Estimates for ideal, clean interfaces

* R-3m Sb (0001)/C2/c Pd5B2 (201) interface: ML-predicted r2SCAN+rVV10 work of separation (WoS) 1.71 J m⁻²
* Fm-3m Li2S (110)/R-3m RbTmS2 (10-14) interface: ML-predicted r2SCAN+rVV10 work of separation (WoS) 0.63 J m⁻²